Estimates, from a fitted model

# ML-estimated Debye temperature Θ_D [K]; ML-estimated enthalpy of formation from the elements [eV/atom]; ML-estimated rigidity [gigapascals]; ML-estimated T_m [K]; ML-estimated H_V [GPa]
Bi0.3Pd1.7 = 220 -0.19 36.8 1400 2.31
MgNbSc = 330 -0.04 35.7 1400 2.02
SmAs2Ir2 = 260 -0.82 57 1900 5.7
Fe3Re7 = 390 0.00 150 2300 9.5
CoB12 = 1100 -0.11 189 1900 29.3
hexagonal Ta2AuC (P6_3/mmc) = 290 -0.43 91 2400 5.9
CsNi2O2 = 220 -1.18 20.7 1400 4.49
Mn3Zn = 390 -0.08 64 1300 5.01
Si12Y = 520 -0.09 55 1200 8.8
tetragonal SmBiTe (P4/nmm) = 190 -1.22 31.6 1600 1.83
tetragonal LaCuBi2 (P4/nmm) = 180 -0.64 24.5 1300 1.75
FeSiRu2 = 430 -0.37 115 1800 8.1
SbTaBaV = 180 -0.40 31.3 1600 3.44
Mo4Al20Se = 480 -0.26 73 1500 5.2
Cd5B2O8 (F-43m) = 320 -1.80 33.9 1500 5.2
VBOs = 510 -0.50 174 2300 17.1